Values estimated by a neural network for known or invented materials

According to ML-r2SCAN with HSE06's shift, amorphous Mo70Hf13Y12Si5 oxide (remark: a learned potential made the glass; this method failed a lab check) has an estimated Tauc optical gap of 4.08 eV.
At the ML-r2SCAN with HSE06's shift level, amorphous Hf54Al46 oxynitride with 42% N (remark: a learned potential made the glass; this method failed a lab check) shows an estimated Tauc optical gap of 3.74 eV.
According to ML-r2SCAN with HSE06's shift, glassy Ge55Sb20Te7S18 (remark: a learned potential made the glass; this method failed a lab check) has an estimated Tauc optical gap of 0.33 eV.
According to ML-r2SCAN with HSE06's shift, glassy 46P2O5·35ZnO·19TeO2 (remark: a learned potential made the glass; this method failed a lab check) has an estimated Tauc optical gap of 4.87 eV.
According to ML-r2SCAN with HSE06's shift, glassy In30As9Se61 (remark: a learned potential made the glass; this method failed a lab check) has an estimated Tauc optical gap of 1.42 eV.
According to ML-r2SCAN with HSE06's shift, glassy Zr0.41Si0.37Ca0.15B0.07O0.433N0.921 (remark: a learned potential made the glass; this method failed a lab check) has an estimated Tauc optical gap of 3.31 eV.
According to ML-r2SCAN with HSE06's shift, amorphous B79Cu15Si6 oxide (remark: a learned potential made the glass; this method failed a lab check) has an estimated Tauc optical gap of 5.32 eV.
At the ML-r2SCAN with HSE06's shift level, glassy 88.3BaO·11.7Ta2O5 (remark: a learned potential made the glass; this method failed a lab check) shows an estimated Tauc optical gap of 4.37 eV.